Surrogate-model predictions

Calculations on PbF4(001)/ScF3(100) with ML-r2SCAN+rVV10 yield an ideal work of separation (W_sep) of 0.75 J/m2.
Calculations on Ni3Sn4(20-1)/Mg(10-10) with ML-r2SCAN+rVV10 yield an ideal work of separation (W_sep) of 1.79 J/m2.